| Crystal | Space group | Theory | Mean electron effective mass [electron masses] |
|---|---|---|---|
| C6H9GdO9 | P2_1 | ML-r2SCAN+rVV10 | 14.8 |
| Pb3Cu8ZnO8 | C2/c | ML-r2SCAN+U | 0.79 |
| YGaO3 | R-3c | ML-DFT (r2SCAN) | 0.42 |
| Hf8Co4AgSb7Pt4 | C2 | ML-DFT (r2SCAN) | 1.82 |
| In2CrO5 | Cmcm | ML-r2SCAN+U | 10.3 |
| KCo2RhCl8 | R-3 | ML-r2SCAN+U+rVV10 | 13.3 |
| SmTa4Bi3N8O4 | P-1 | ML-r2SCAN+rVV10 | 0.57 |
| In4Ce3O12 | P1 | ML-DFT (r2SCAN) | 41 |
| Cs2LiAlSb2 | Ibam | ML-r2SCAN+rVV10 | 0.59 |
| C28H20Cl6Co4 | P-1 | ML-r2SCAN+rVV10 | 8.2 |
| Cs2KGdI6 | Fm-3m | ML-r2SCAN+rVV10 | 11.9 |
| Sr2La2PtO6 | P2/m | ML-r2SCAN, without spin-orbit coupling, over all directions | 0.90 |